Machine-learning estimates, not calculations

ML-estimated hybrid DFT (HSE06) gives substitutional vanadium on the Si site next to substitutional P on the C site in 3C-silicon carbide (F-43m) a binding energy (positive if they attract) (P_C(+1) + vanadium_Si(0) → P_C–vanadium_Si(+1)) of 0.65 eV.